Values estimated by a neural network for possibly hypothetical materials (not first-principles results):

ML-r2SCAN with HSE06's shift gives amorphous tin zirconium indium oxide (Sn0.71Zr0.18In0.11O1.945) (remark: a learned potential made the glass; this method failed a lab check) a predicted optical gap E_opt from Tauc extrapolation of 2.8 eV.
ML-r2SCAN+rVV10 gives rhombohedral AlHfO3 (space group R-3) a shear modulus of 101 GPa.
ML-RPBE predicts that the (21-30) face of hexagonal Sc2TiTe (space group P6_3/mmc) has a RPBE ΔE_ads(*H) of -0.9 eV.
ML-DFT-r2SCAN predicts that trigonal Y3PdAu2 (space group P-3m1) has a formation energy from the elements of -0.9 eV/atom.
ML-r2SCAN+rVV10 gives amorphous Si53Y41Zr6 oxide (remark: a learned potential made the glass) an energy of formation from the elements of -3.4 eV/atom.
ML-r2SCAN with HSE06 band edges gives LaPt2 on BP(001) (remark: this method failed a lab check) a φBn of 1.1 eV.
ML-DFT-HSE06 predicts that rhombohedral bismuth magnesium titanate (Bi2MgTiO6) (space group R3) (remark: without LO-TO splitting) has a highest phonon wavenumber at q = 0 (without LO–TO splitting) of 721 cm-1.
ML-DFT-r2SCAN predicts that a ZrAl3/ZnO(10-10) stack has an interfacial energy per unit area (γ_int) of -2.0 J/m².
ML-r2SCAN+rVV10 gives Fm-3m SrF2(111) on I4/mmm Cs2HgO2(001) (remark: this method failed a lab check) an interfacial work of separation of 0.2 J/m².
ML-r2SCAN+rVV10 predicts that the Cu2CdGeS4(110)/MoP(0001) interface, coincidence cell 4 (remark: this method failed a lab check) has an interfacial work of separation of 2.6 J/m².
an ML model of a dielectric-dependent hybrid with spin–orbit coupling predicts that NaSbO3/SrHf0.5Ge0.5O3 on BaTiO3(001) (remark: this method failed a lab check) has an Ev(NaSbO3) - Ev(SrHf0.5Ge0.5O3) of -0.2 eV.
ML-DFT-r2SCAN predicts that the (310) surface of BaSiO3 (space group Pm-3m) (from the bulk band edges) has an ionization potential (IP) of 4.9 eV.